A fitted model's guesses for real and hypothetical materials.

crystal  space group  case  functional  remark  (+/0) thermodynamic transition level above the valence band edge [eV]
BaNbVO6  P3  niobium antisite on the vanadium site (Nb_V)  ML-HSE06 hybrid DFT  further charges may be stable  0.97